## amorphous Sb70Nb14Ge12B4 oxide
ML-r²SCAN+rVV10 results
remark: a learned potential made the glass
formation energy E_f: -1.68 eV/atom

## Ca₈Pt₂Ag in Cm, No. 8, (001) face
ML-r2SCAN results
work function φ: 2.79 eV